Estimated by a model fitted to DFT

Calculations on interstitial I, q = +3 in HfSiO4 (zircon-type) with estimated HSE06 yield a kinetic barrier to long-range diffusion of 0.95 eV. With surrogate HSE06, we obtain for interstitial Cr diffusion in ZnTe [F-43m] (zinc-blende, charge 0) a migration barrier of 0.57 eV.